# Learned estimates of DFT results for real and hypothetical materials

- YGdCuTiO6 [P-1]: ML-r2SCAN+U (remark: without LO-TO splitting) ω_max(Γ) 722 cm-1
- Na2ScGeF9 [P21/c]: ML-r2SCAN0 (remark: without LO-TO splitting) ω_max(Γ) 688 cm-1